Rough figures, taken from calculations and perturbed at random

4H-SiC, O substituting for C and substitutional B on the Si site on neighbouring sites
functional: approximate HSE06
ε(+1/0) above the valence band maximum: 2.18 eV

monoclinic HfO2, first-neighbour pair formed by substitutional S on the O site and W on the Hf sublattice
functional: approximate HSE06
remark: S_O–W_Hf(+8) may not be converged; S_O–W_Hf(+6) may not be converged; the host may rearrange around S_O–W_Hf(+6); the host may rearrange around S_O–W_Hf(+8); a level of S_O–W_Hf may be missing
+8/+6 level relative to the VBM: 0.34 eV

B1 MgO, complex of N at an O site and a Mg vacancy
functional: approximate HSE06
remark: N_O–v_Mg can rearrange into a lower defect
energy of the -2/-3 transition above the valence band top: 4.58 eV

quartz (SiO2) (P3221), C on O's site
functional: approximate HSE06
-1/-2 level relative to the VBM: 5.13 eV

Hf0.5Zr0.5O2 in hafnia's polar orthorhombic form, with Hf and Zr in alternate (001) planes, V_Zr vacancy next to a H_i interstitial
functional: approximate HSE06
position of the -1/-3 level above the VBM: 1.75 eV

beta-Ga2O3, Li on Ga's site next to Si on Ga's site
functional: approximate HSE06
transition level above valence band (+1/0): 1.64 eV